ML estimates for real and hypothetical materials

compound	space group	method	predicted direct gap E_g^dir [eV]
AgMgScCl6	P-31c	ML-hybrid DFT (HSE06)	4.4
CrTe2O2(PO4)2	P1	ML-hybrid DFT (HSE06)	2.3
SO2F2	Fdd2	ML-hybrid DFT (HSE06)	8.5
HfBi2SnO6	R3	ML-r2SCAN+U	2.6
BiCaO(SbO4)	P-1	ML-DFT (r2SCAN)	3.3
YAuN3	Pna21	ML-hybrid DFT (HSE06)	0.9
La2HfGa4GeO11	Pm	ML-hybrid DFT (HSE06)	3.7
Cs4CaF6	R-3c	ML-hybrid DFT (HSE06)	7.8
Cs2Tl3SnOF11	Cmcm	ML-hybrid DFT (HSE06)	3.1
Cs3SnH7	Cm	ML-hybrid DFT (HSE06)	3.7
Li3Mg2P5O16	P2/c	ML-hybrid DFT (HSE06)	7.7
LiCrGa2O4(OH)2	C2/c	ML-r2SCAN+U	3.3